Output of a DFT surrogate for materials that may not exist (not calculations):

ML-DFT-r2SCAN run on Tb(SeO3)F [P21/m, No. 11] finished: heat of formation = -2.6 eV/atom
ML-DFT-r2SCAN run on Mo3Co/amorphous Al2O3 interface (remark: a learned potential made the glass; this method failed a lab check) finished: gate electrode EWF = 4.0 eV
ML-DFT-HSE06 run on Al7InN8 [P3m1] finished: predicted VBM–CBM gap = 4.3 eV
ML-r2SCAN+U, with HSE06's ε∞ run on Ca4CrUPb2O12 [P-1, No. 2] finished: static dielectric constant = 24
ML-DFT-r2SCAN run on MgAl2N2 [P63/mmc, No. 194] finished: heat of formation = -1.0 eV/atom
ML-DFT-r2SCAN run on AgTe2S [Cm, No. 8] finished: B0 = 29 GPa
ML-DFT-r2SCAN run on Y12Mg3In2PtRh [P21/m, No. 11] finished: elastic shear modulus = 25 GPa
ML-r2SCAN+rVV10 run on amorphous Ga20Si16Se64 (remark: a learned potential made the glass) finished: formation energy = -0.5 eV/atom
ML-DFT-r2SCAN run on Sc on GaN(000-1) finished: areal energy density of the interface = -5.0 J/m^2
ML-DFT-r2SCAN run on Ga4Sc3 (110) [C2/m, No. 12] finished: vacuum work function = 3.9 eV
ML-DFT-r2SCAN run on Mg2WPt9 [P4/mmm, No. 123] finished: heat of formation = -0.5 eV/atom
ML-r2SCAN with HSE06's shift run on amorphous Ge75Si5S9Te11 (remark: a learned potential made the glass; this method failed a lab check) finished: predicted Tauc optical gap = 0.4 eV
ML-r2SCAN with HSE06 band edges run on Sr2BeSb2 [Ibam, No. 72], Sb_Sr defect, in the growth that favours it most (remark: further charges may be stable) finished: midgap formation energy = 2.0 eV
ML-DFT-PBEsol run on Sr3La2O5 [I4/mmm] finished: heat of formation = -2.8 eV/atom
ML-DFT-r2SCAN run on Cd3BeS4 [I-42m, No. 121], Va_Be⁰ defect, Be-rich finished: formation energy E_f = 5.1 eV
an ML model of the study of a defect (r2SCAN, against HSE06's band edges) run on Sc4Hf3O12 [R3, No. 146], H_i defect (remark: further charges may be stable) finished: defect formation energy at mid-gap under the most favorable growth conditions = 1.0 eV
ML-r2SCAN+rVV10 run on C15H18Br2O3 [P-1, No. 2] finished: hole effective mass mh* = 10 m_0
ML-r2SCAN+rVV10 run on ZrBaOx glass (Zr:Ba = 73:27) (remark: a learned potential made the glass) finished: mass density ρm = 5.3 g/cc
ML-r2SCAN with HSE06 band edges run on Tb3CuSbO7 [P63, No. 173], Va_Cu defect, in the growth that favours it most (remark: further charges may be stable) finished: midgap formation energy = 0.2 eV
ML-r2SCAN with HSE06 band edges run on Cs2LiAs [Cmcm, No. 63], As_Cs defect, in the growth that favours it most (remark: further charges may be stable) finished: midgap formation energy = 1.6 eV
ML-r2SCAN+rVV10 run on Lu2PSe (110) [P4/mmm, No. 123] finished: vacuum work function = 2.8 eV
ML-r2SCAN+U run on SrGdMnFeO6 (001) [P21, No. 4], from the bulk band edges finished: VBM depth below vacuum = 5.2 eV
ML-DFT-r2SCAN run on Ba3Np6Fe2Ag6O24 [I4/mmm, No. 139] finished: average electron effective mass = 8 m_0
ML-DFT-r2SCAN run on TaYSiOx glass (Ta:Y:Si = 54:34:12) (remark: a learned potential made the glass) finished: low-frequency dielectric constant = 17